Estimates, from a fitted model

Columns: ML-estimated band gap energy [eV]; ML-estimated volume per atom [Å³]; ML-estimated highest phonon frequency [cm⁻¹]; ML-estimated melting point [K]
MnNi2Se3, 0.61 17.59 250 1158
AgIn0.01Sc0.99O2, 3.94 13.74 640 1997
Cs0.95Rb0.05Pt, 1.07 34.9 220 1003
Li2Al2GeSe6, 2.82 23.9 430 1061
Cs2AgIn(IBr2)2, 2.36 36.9 200 763
Na0.09K0.91Ag2PS4, 2.91 22.6 540 969
Sb2MoI2O11, 2.96 14.66 900 1010
In0.71Ga0.29Cu0.78Se2, 1.24 23.9 240 1197
MnIn0.9Ga0.1AlSe4, 2.54 26.2 340 1292
Sr6Ho2Ti4O17, 3.55 13.15 780 2242
CdSeO4.7S0.3, 4.52 13.66 1100 967
SiSe2O6, 5.75 12.93 950 866
Ge0.16TePb0.84, 0.30 32.3 53 1074
Zn0.42Mn0.58S, 3.08 20.4 340 1544
Nd2As3H5O10, 4.65 12.32 1900 883
In0.1Ga0.9Sb, 0.63 29.1 230 903